Machine-learning estimates, not calculations

AlN (P63mc), Si on interstitial sites with charge +2, wurtzite by ML-HSE06 → diffusion barrier 1.39 eV
monoclinic ZrO2, nearest-neighbour configuration of substitutional Al on the Zr site and a single Zn atom replacing Zr by ML-predicted HSE06 → binding energy (positive if they attract) (Fermi level at the host's own trapped hole's level) 0.96 eV
monoclinic HfO2 (P21/c), interstitial O neighboring a vanadium interstitial defect by ML-estimated HSE → pairing energy (O_i⁻² + vanadium_i⁺² → (O_i–vanadium_i)⁰, energy released on pairing) 1.53 eV
zinc-blende CdTe, interstitially diffusing F carrying total charge -1 by estimated r2SCAN → energy barrier for diffusion (excluding formation) 0.87 eV